Estimates for ideal, clean interfaces

Task: estimate the ML-predicted r2SCAN+rVV10 result for the calcium stannate (010) [Pnma]/calcium orthogermanate (010) [Pnma] interface.
Answer: work of separation 1.7 J/m²

Q: What does ML-predicted r2SCAN+rVV10 give for I4/mmm Y2BiO2(001) on P-6m2 WN(0001)?
A: The work of separation is 4.7 J/m².

Task: estimate the ML-predicted r2SCAN+rVV10 result for the copper(100) [Fm3̄m]/Hf₃AlN(010) [Cmcm] interface.
Answer: work of separation 4 J/m²

Q: What does ML-predicted r2SCAN+rVV10 give for the tungsten(100) [Im3̄m]/indium(001) [I4/mmm] interface?
A: The work of separation is 3.6 J/m².

Task: estimate the ML-predicted r2SCAN+rVV10 result for the iron(100) [Im3̄m]/zirconium silicon sulfide (001) [P4/nmm] interface.
Answer: work of separation 1.8 J/m²

Task: estimate the ML-predicted r2SCAN+rVV10 result for the CoPt(101) [P4/mmm]/SrPd₅(101̄0) [P6/mmm] interface.
Answer: work of separation 3.2 J/m²

Q: What does ML-predicted r2SCAN+rVV10 give for the argon(110) [Fm3̄m]/sodium telluride (110) [Fm3̄m] interface?
A: The work of separation is 0.1 J/m².

Task: estimate the ML-predicted r2SCAN+rVV10 result for the nickel monoaluminide (110) [Pm3̄m]/yttrium monosilicide (111) [Cmcm] interface.
Answer: work of separation 2.3 J/m²